AgYZnF6 (P-31c)
functional: ML-r2SCAN
remark: without LO-TO splitting
highest-frequency Γ mode without LO–TO splitting: 479 1/cm

LaMg9Al2 (I41/amd)
functional: ML-r2SCAN
Drude plasma energy ħΩ_p: 3.1 eV

olivine-type LiLuSiO4
functional: ML-r2SCAN
effective mass of a hole (m*h): 3.2 m0

interface of Si0.21875Ge0.75Sn0.03125 with ZnCdS (37.5% Zn) (substrate: GaP(001))
functional: ML-HSE06 + SOC
remark: this method failed a lab check
valence band offset (Si0.21875Ge0.75Sn0.03125 relative to Zn0.375Cd0.625S): 2.0 eV

alpha-GaF3
functional: ML-r2SCAN
formation energy: -2.9 eV atom⁻¹

PbSe(100)/ZrOS(110), fit 2
functional: ML-r²SCAN+rVV10
remark: this method failed a lab check
work of separation per unit area: 0.6 J/m2

interface of NaTaO3 with CaHfO3 (substrate: SrGeS3(001))
functional: an ML model of a dielectric-dependent hybrid + SOC
remark: this method failed a lab check
conduction band offset (CaHfO3 relative to NaTaO3): 2.2 eV

crystalline HfMg–ZrO2 interface
functional: ML-r2SCAN
remark: a learned potential made the glass; this method failed a lab check
effective work function: 3.5 eV